These calculated values have been blurred a little, so none is exact.

System: Al2O3(100) [C2/m]/GeO2(100) [P42/mnm]; functional: approximate r2SCAN+rVV10 with HSE06 band edges; valence band discontinuity ΔEv (positive if higher in Al2O3): 0.10 eV.
Based on approximate r2SCAN+rVV10 with HSE06 band edges, the Ec − EF at the interface for a HgIn(11-20) [R-3m] contact on HoNiSb(110) [F-43m] (remark: this method failed a lab check: a barrier's change between two metals on one substrate; 4f levels left out) is estimated at 0.0 eV.
Q: What is the approximate r2SCAN+rVV10 with HSE06 band edges valence band discontinuity ΔEv (positive if higher in GeH) for a vertical GaS/GeH heterostructure of monolayers (remark: this method failed a lab check: barrier for holes)? A: 1.65 eV.
The approximate HSE06 + spin-orbit coupling number for the valence band discontinuity ΔEv (positive if higher in GaAs0.625Sb0.375) of GaAs0.625Sb0.375/In0.5625Al0.125Ga0.3125As0.875Sb0.125 on GaAs0.625Sb0.375(001) is 0.2 eV.
With the approximate HSE06 (VASP, unrelaxed, k points: 2) functional, the n-SBH change for P substituting for Ge in an amorphous Ti0.50(Si,Ge)0.50 contact film on Si0.5Ge0.5 (sample 6, site 6, 5 Ti and 2 Si neighbors) works out to 0.06 eV.
Our approximate r2SCAN+rVV10 with HSE06 band edges estimate of the conduction band discontinuity ΔEc (positive if higher in BaSiO3) for BaSiO3(001) [P212121]/NaF(100) [Fm-3m] is -0.17 eV.
[approximate r2SCAN+rVV10 with HSE06 band edges] The valence band discontinuity ΔEv (positive if higher in LaAlO3) for LaAlO3(11-20) [R-3c]/GeTe(11-20) [R3m] is -3.03 eV.
Applied to Zn in place of Ga or In at the interface of In0.5Ga0.5As on InP(001) (0.72×10¹⁴ per cm²), approximate DFT-r2SCAN gives the energy of segregation to the interface from within InP as -0.15 eV.
The metastable acceptor ionization energy (0/−1) obtained with approximate DFT-r2SCAN for a hydrogen–vacancy defect pair (H_i–v_Si) in sinoite (disilicon dinitride oxide) (remark: the host may rearrange around v_Si–H_i(0); the host may rearrange around v_Si–H_i(-1); v_Si–H_i(0) may not be converged) is about 1.29 eV.
[approximate DFT-HSE06] The binding energy Eb ((N_O–Sr_Hf)•••••• formed from N_O••••• + Sr_Hf•, isolated defects minus complex) for N on O's site next to Sr on Hf's site in HfZrO4 (Pc, an ordered alloy) (remark: the host may rearrange around N_O–Sr_Hf(+6); N_O–Sr_Hf(+6) may not be converged; the host may rearrange around N_O(+5); N_O(+5) may not be converged; the host may rearrange around Sr_Hf(+1)) is about 0.78 eV.
Within the approximate r2SCAN+rVV10 with HSE06 band edges approximation, the conduction band discontinuity ΔEc (positive if higher in InGaAs2) for InGaAs2(001) [P-4m2] [zincblende (100)]/MgSe(100) [Fm-3m] takes the value about -0.70 eV.
This section concerns interstitial lithium (Li_i) diffusion in hexagonal lanthanum sesquioxide (P-3m1, No. 164, +1 charge state) (remark: The lowest form's or the saddle's largest moves, in the smaller cell and then in HSE06, add up to over 0.8 Å, so HSE06's value is less sure), whose upper bound on the 3D migration barrier in approximate DFT-r2SCAN is about 1.24 eV.
For the valence band discontinuity ΔEv (positive if higher in PbTiO3) of PbTiO3(210) [P4mm]/GeTe(100) [Fm-3m], approximate r2SCAN+rVV10 with HSE06 band edges yields -2.5 eV.
Applied to the GaTe monolayer/Tl(0001) interface (remark: this method failed a lab check: a barrier's change between two contacts, against spectra), approximate r2SCAN+rVV10 with HSE06 band edges gives the EF − Ev at the interface as about 1.86 eV.
Turning to CaFI on GaS (remark: this method failed a lab check: barrier for holes), the approximate r2SCAN+rVV10 with HSE06 band edges valence band discontinuity ΔEv (positive if higher in GaS) amounts to about -0.18 eV.
This section concerns a zinc–indium defect pair (Zn_Sn–In_Sn) in tetragonal rutile tin(IV) oxide (remark: the host may rearrange around In_Sn–Zn_Sn(-1)), whose binding energy Eb ((In_Sn–Zn_Sn)′ formed from In_Sn′ + Zn_Sn×, isolated defects minus complex) in approximate DFT-r2SCAN is about 0.38 eV.
Approximate DFT-HSE06 predicts the transition level (−1/−3) above Ev for a silicon–aluminum defect pair (Si_C–Al_C) in cubic diamond (carbon) to be 5.26 eV.
This section concerns a Pd2B(101) [Pnnm] contact on RbAgO(101) [I4/mmm] (remark: this method failed a lab check: a barrier's change between two metals on one substrate), whose Ec − EF at the interface in approximate r2SCAN+rVV10 with HSE06 band edges is about 1.20 eV.
